Surrogate-model predictions

| formula | functional | remark | work of separation [J/m²] |
|---|---|---|---|
| rhombohedral MoB2(10-11)/tetragonal YB4(100) stack | ML-r2SCAN+rVV10 | - | 3.7 |
| cubic YSe(100)/cubic NbRh3(100) stack | ML-r2SCAN+rVV10 | - | 2.9 |
| R-3m RbSmS2(0001) on F-43m ZnTe(111)B | ML-r2SCAN+rVV10 | - | 0.5 |
| tetragonal AgGaTe2(110)/trigonal CaCd2P2(0001) stack | ML-r2SCAN+rVV10 | - | 0.5 |
| cubic PdAs2(100)/cubic HgF2(100) stack | ML-r2SCAN+rVV10 | this method failed a lab check: work of separation | 1.6 |
| Pm-3m AuZn(111) on R-3c Ni3C(01-12) | ML-r2SCAN+rVV10 | - | 3.5 |
| orthorhombic CaAg(001)/cubic Co(100) stack | ML-r2SCAN+rVV10 | - | 2.3 |
| hexagonal Zr(10-11)/cubic ZnSe(110) stack | ML-r2SCAN+rVV10 | this method failed a lab check: work of separation | 2.2 |
| hexagonal TaB2(10-12)/tetragonal MgSiAs2(101) stack | ML-r2SCAN+rVV10 | this method failed a lab check: work of separation | 2.5 |
| P63/mmc Nb2AlC(0001) on C2/c V2Se9(110) | ML-r2SCAN+rVV10 | this method failed a lab check: work of separation | 3.2 |
| Fm-3m ZrB12(111) on Fm-3m Ir(100) | ML-r2SCAN+rVV10 | - | 5.7 |
| cubic PtIn2(110)/cubic MgSc2S4(110) stack | ML-r2SCAN+rVV10 | this method failed a lab check: work of separation | 0.8 |
| I4/mmm TiH2(101) on P6/mmm LaCu2(10-10) | ML-r2SCAN+rVV10 | - | 1.9 |
| CoAl(110)/IrSi(011) | ML-r2SCAN+rVV10 | this method has passed no lab check, and failed one on pairs that react | 3.4 |
| cubic Na2S(110)/rhombohedral NaTmS2(10-14) stack | ML-r2SCAN+rVV10 | - | 0.6 |
| tetragonal CsN3(112)/trigonal MgCl2(0001) stack | ML-r2SCAN+rVV10 | - | 0.2 |